Surrogate-model predictions

ML-predicted r2SCAN+rVV10 gives a film of cubic V$_{3}$Ge(110) on orthorhombic Cu$_{2}$GeTe$_{3}$(010) a work of separation of 3.36 J m⁻². ML-predicted r2SCAN+rVV10 predicts that a film of B2 HoRh(100) on cubic CdTe(100) (remark: this method failed a lab check: work of separation) has a work of separation of 2.29 J m⁻². ML-predicted r2SCAN+rVV10 predicts that P63/mmc Ru(0001) on Im-3 IrSb3(110) (remark: this method failed a lab check: work of separation) has a work of separation of 2.68 J m⁻². ML-predicted r2SCAN+rVV10 gives a film of cubic YIr$_{2}$(100) on cubic ScSb(100) a work of separation of 2.32 J m⁻². ML-predicted r2SCAN+rVV10 gives a film of TiSi$_{2}$(021) [Cmcm] on rhombohedral KErS$_{2}$(10$\bar{1}$4) (remark: this method failed a lab check: work of separation) a work of separation of 0.64 J m⁻². ML-predicted r2SCAN+rVV10 gives a film of cubic MgPd(100) on hexagonal Sr(10$\bar{1}$0) a work of separation of 2.29 J m⁻². ML-predicted r2SCAN+rVV10 gives Fm-3m Pt(100) on P6/mmm NbB2(0001) a work of separation of 6.79 J m⁻². ML-predicted r2SCAN+rVV10 gives Na(110) on SiO2(100) (rutile structure) (remark: this method failed a lab check: a work of adhesion's change between two substrates) a work of separation of 0.73 J m⁻². ML-predicted r2SCAN+rVV10 predicts that a film of hexagonal Nb$_{2}$GaC(0001) on WC-type ZrTe(11$\bar{2}$0) has a work of separation of 2.74 J m⁻². ML-predicted r2SCAN+rVV10 predicts that a film of cubic BaS(100) on cubic BaTe(100) has a work of separation of 0.34 J m⁻². ML-predicted r2SCAN+rVV10 predicts that a film of α-Ga(001) on 413 MAX phase AlTi$_{4}$N$_{3}$(0001) has a work of separation of 3.79 J m⁻². ML-predicted r2SCAN+rVV10 gives a film of cubic SrF$_{2}$(111) on antifluorite Be$_{2}$C(111) a work of separation of 0.58 J m⁻². ML-predicted r2SCAN+rVV10 predicts that a film of tetragonal Ta$_{4}$N$_{5}$(001) on cubic LaSn$_{3}$(100) has a work of separation of 2.12 J m⁻². ML-predicted r2SCAN+rVV10 predicts that a film of cubic AlSb(111)A on orthorhombic SnS(100) has a work of separation of 0.48 J m⁻². ML-predicted r2SCAN+rVV10 gives a film of hexagonal MgTe(11$\bar{2}$0) on rhombohedral CaCO$_{3}$(10$\bar{1}$4) a work of separation of 0.42 J m⁻². ML-predicted r2SCAN+rVV10 predicts that a film of Cu3Au-type PaIr$_{3}$(100) on L10 MnPt(001) has a work of separation of 6.27 J m⁻². ML-predicted r2SCAN+rVV10 predicts that a film of tetragonal W$_{2}$B(101) on tetragonal FeNi(001) has a work of separation of 5.07 J m⁻². ML-predicted r2SCAN+rVV10 predicts that a film of bcc K(100) on cubic HfC(100) has a work of separation of 0.55 J m⁻². ML-predicted r2SCAN+rVV10 gives a Cr(110)/CuAl2-structured Ta$_{2}$Si(101) stack (remark: this method has passed no lab check, and failed one on pairs that react) a work of separation of 4.66 J m⁻². ML-predicted r2SCAN+rVV10 gives a Pb(001)/Al$_{2}$O$_{3}$(01$\bar{1}$2) (corundum type) stack (remark: this method failed a lab check: a work of adhesion's change between two substrates) a work of separation of 0.45 J m⁻². ML-predicted r2SCAN+rVV10 gives a film of δ-Ni$_{2}$Si(001) on trigonal HfS$_{2}$(0001) (remark: this method failed a lab check: work of separation) a work of separation of 0.94 J m⁻². ML-predicted r2SCAN+rVV10 predicts that a film of cubic TaN(100) on tetragonal ZnSnP$_{2}$(110) (remark: this method failed a lab check: work of separation) has a work of separation of 1.53 J m⁻². ML-predicted r2SCAN+rVV10 gives a film of orthorhombic LiC(101) on cubic CaF$_{2}$(111) a work of separation of 0.42 J m⁻². ML-predicted r2SCAN+rVV10 predicts that a film of face-centered cubic Ni(111) on cubic GaN(111)A (remark: this method failed a lab check: work of separation) has a work of separation of 3.99 J m⁻². ML-predicted r2SCAN+rVV10 gives a film of orthorhombic Sb$_{2}$Se$_{3}$(100) on perovskite YScO$_{3}$(001) a work of separation of 0.63 J m⁻². ML-predicted r2SCAN+rVV10 gives R3m MoS2(0001) on F-43m AgI(100) a work of separation of 0.26 J m⁻². ML-predicted r2SCAN+rVV10 gives a film of antifluorite Li$_{2}$O(111) on perovskite GdScO$_{3}$(110) a work of separation of 1.09 J m⁻². ML-predicted r2SCAN+rVV10 predicts that P42/mnm Bi2MgO6(100) on P42/mcm AgTaF6(001) has a work of separation of 0.73 J m⁻². ML-predicted r2SCAN+rVV10 gives P-62m Pd2Si(11-21) on Fm-3m Xe(110) (remark: this method failed a lab check: work of separation) a work of separation of 0.27 J m⁻². ML-predicted r2SCAN+rVV10 gives a film of hexagonal TiB$_{2}$(0001) on rhombohedral InF$_{3}$(0001) (remark: this method failed a lab check: work of separation) a work of separation of 5.13 J m⁻². ML-predicted r2SCAN+rVV10 gives a film of L12 HfIr$_{3}$(110) on tetragonal Pd$_{4}$Se(100) a work of separation of 4.5 J m⁻². ML-predicted r2SCAN+rVV10 gives a film of cubic Laves phase YPt$_{2}$(111) on tetragonal Sr$_{3}$SiO$_{5}$(110) (remark: this method failed a lab check: work of separation) a work of separation of 2 J m⁻².